ML estimates for real and hypothetical materials (not calculations):

At the ML-r2SCAN level, a dilute solid solution of silicon in face-centered tetragonal In shows a heat of solution from its element of 1.24 eV.
According to ML-HSE06, Br on S's site in Sr4AlIn7S26 in Amm2 (remark: further charges may be stable) has a transition level above valence band (0/-1) of 1.11 eV.
At the ML-r2SCAN level, the (10-17) surface of AlMo4N5 in R-3m, No. 166 shows a surface energy of 2.23 J/m2.
According to ML-r²SCAN+U+rVV10, Mn7(Bi3O6)2(OH)8 in R-3, No. 148 has an estimated band gap of 2.16 eV.
According to ML-r2SCAN, NaGeSiN3 in Cc, No. 9 (temperature: 300) has a mean lattice thermal conductivity with one isotope of each element at 300 K by the Boltzmann equation in r2SCAN of 34 W/(m K).
According to ML-r²SCAN with HSE06's shift, amorphous Si–Ta–Ti–O (16.7 at.% Si, 11 at.% Ta, 3.8 at.% Ti and 68.5 at.% O) (remark: a learned potential made the glass; this method failed a lab check) has an estimated Tauc gap of 4.77 eV.
According to ML-r2SCAN, amorphous GaGeSe (atomic ratio Ga:Ge:Se = 28:6:66) (remark: a learned potential made the glass) has a static dielectric constant of 10.9.
At the ML-r2SCAN level, the (10-17) surface of Y8Te4Se3S in R-3m, No. 166 shows a work function of 2.99 eV.
According to ML-r2SCAN, FeNiBP glass (atomic ratio Fe:Ni:B:P = 50:24:17:9) (remark: a learned potential made the glass; the modulus is about 15% above a fully relaxed glass's) has a Young's modulus of 155 GPa.
At the ML-r²SCAN with hybrid band edges level, the a-Ta0.9La0.1O2.4/Si heterojunction (remark: a learned potential made the glass; this method failed a lab check) shows an electron barrier of 0.73 eV.
At the ML-r2SCAN level, a dilute solid solution of germanium in Hf in P6_3/mmc, No. 194 shows a heat of solution from its element of -0.63 eV.
According to ML-r2SCAN, Mg2HfSnO6 in R3, No. 146 has a mean electron effective mass of 0.44 m_e.
According to ML-r2SCAN, amorphous Si–Mg–Y–O–N (18.4 at.% Si, 14.4 at.% Mg, 7.2 at.% Y, 55.8 at.% O and 4.2 at.% N) (remark: a learned potential made the glass) has a formation energy of -2.96 eV/atom.
According to an ML model of a dielectric-dependent hybrid + spin-orbit coupling, the BaTiTe3–KTaO3 heterointerface on PrScO3(001) (remark: this method failed a lab check) has an electron barrier from the first layer into the second of 0.02 eV.
At the ML-r2SCAN level, the (010) surface of CsCu5Pd6Se4 in Cmmm, No. 65 shows a work function of 1.90 eV.
According to ML-RPBE, the (11-20) surface of ZnInAsS in R3m, No. 160 has an adsorption energy of CH3 by RPBE of 1.18 eV.